Estimated by a model fitted to DFT

crystal	functional	remark	interfacial work of separation [J m-2]
Cu(111) on top of Li₂S(110)	ML-estimated r2SCAN+rVV10	this method failed a lab check: work of separation	1.01
PtTe(0001) on top of AuZn(111)	ML-estimated r2SCAN+rVV10	-	1.09
Cr₂AlC(0001) on top of Pd₃Sn(100)	ML-estimated r2SCAN+rVV10	-	4.84
Ir(100) on top of WS₂(0001)	ML-estimated r2SCAN+rVV10	this method failed a lab check: work of separation	1.66